Cd2HfBr8 (I212121)
functional: ML-r²SCAN
electron effective mass: 2.33 m_e

Co (0001)/LiTaO3 (11−20)
functional: ML-r2SCAN+rVV10
remark: this method failed a lab check
work of separation: 1.48 J/m²

Ba2Cr2RhBi6 (C2/m)
functional: ML-r2SCAN+U
formation energy: -0.44 eV/atom

MnMoO3F2 (Cmcm)
functional: ML-r2SCAN+U
hole mass: 5.8 m_e

NbOI3 (C2)
functional: ML-GW (G0W0 from r2SCAN)
estimated band gap: 2.14 eV

tetragonal Ba4Sb2O (001)/cubic ZrO2 (111) junction
functional: ML-r2SCAN+rVV10 with HSE06 band edges
valence offset (film less substrate): 3.93 eV

Se32H30Y2Bi2O10 (P-1)
functional: ML-HSE06
estimated band gap: 0.84 eV

CsRb2GaCuBiF12 (P-1)
functional: ML-r²SCAN
formation energy: -2.65 eV/atom

orthorhombic perovskite NaMgF3 (010)/monoclinic BiS2 (10-1) junction
functional: ML-r2SCAN+rVV10 with HSE06 band edges
valence offset (film less substrate): -4.31 eV

YCoAl4 (Immm)
functional: ML-r²SCAN
estimated band gap: 0.00 eV

HgMnSe2 (Pna21), Cr on Mn's site, in the growth that favours it most
functional: ML-r2SCAN+rVV10 with HSE06 band edges
remark: further charges may be stable
formation energy with Fermi level in mid gap: 0.94 eV

BaRu2Br2 (Fddd)
functional: ML-r²SCAN
plasma frequency: 1.10 eV